The following values are all machine-learning estimates of the named functional's results, rather than calculations or measurements. Some random noise has been added.

In ML-estimated HSE06, the complex binding energy (neutral defects, > 0 is attractive) associated with Cd on Si's site next to W on Si's site in diamond cubic Si (Fd-3m) is about -0.2 eV.
The entry for a vacancy whose nearest neighbours include two Zn and one P in Ge (germanium) records the ML-estimated HSE06 overall cluster binding energy (all species neutral, positive when more stable than the fully separated parts) as 3.4 eV.
What does ML-estimated HSE06 give for the interstitial trapping energy (energy before capture minus energy after, neutral charge states throughout) of interstitial molybdenum attached to a dopant-vacancy complex of composition S3V in diamond-cubic Ge (Fd-3m)? about 2.30 eV.
Checked the ML-estimated HSE06 association energy for neutral pair from neutral constituents (positive means attraction) for Cu on Si's site next to interstitial N in zinc-blende SiGe (F-43m, an ordered alloy) and got 1.2 eV.
Based on ML-estimated HSE06, the interstitial binding energy (relative to the existing neutral cluster and a distant neutral interstitial, positive if bound) for niobium at an interstitial site trapped by the Se2V cluster in diamond-cubic Ge (Fd-3m) is estimated at 2.6 eV.
The ML-estimated HSE06 value of the binding energy (positive if they attract) (between neutral defects) for the platinum-gallium pair (Pt_Ge–Ga_Si) in zinc-blende SiGe (ordered arrangement of the alloy atoms) is about 0.0 eV.
Going by ML-estimated HSE06, the stepwise interstitial binding energy for one zinc atom in an interstitial position added to a vacant site bordered by one B in substitutional positions in germanium (remark: all defects neutral) should be 4.39 eV.
The ML-estimated HSE06 functional places the binding energy (positive if they attract) (between neutral defects) for Co on Si's site next to interstitial Pt in zinc-blende SiGe (F-43m, an ordered alloy) at 1.7 eV.
Modelling one chromium atom in an interstitial position held at the vacancy-centred N4V cluster in Ge with ML-estimated HSE06, one finds that the trap binding energy (last interstitial only, all species neutral, positive if trapped) is 1.83 eV.
Next is Cd on Ge's site next to interstitial Fe in diamond-cubic Ge (Fd-3m), where ML-estimated HSE06 puts the binding energy Eb (energy released on pairing) for neutral pair from neutral constituents at about 1.3 eV.
System: the defect in diamond-cubic Ge (Fd-3m, cubic) made by adding the H_i defect to the dopant-decorated vacancy Ga4V; functional: ML-estimated HSE06; trapping energy (energy released when the neutral cluster binds one more neutral interstitial): about 1.9 eV.
What does ML-estimated HSE06 give for the binding energy for neutral defects (positive = bound) of a Li-on-Ge substitution complexed with the F interstitial in zinc blende Si₀.₅Ge₀.₅ (ordered alloy phase)? 2.2 eV.
Method: ML-estimated HSE06; property: E_bind for neutral defects (> 0 is attractive); structure: a complex of substitutional chromium and substitutional lithium in Ge; value: 1.6 eV.
